These calculated values have been blurred a little, so none is exact

approximate hybrid DFT (HSE06) predicts that a zirconium-on-hafnium substitution next to an oxygen monovacancy in ferroelectric orthorhombic HfO₂ has a transition level above valence band (0/-1) of 5.01 eV.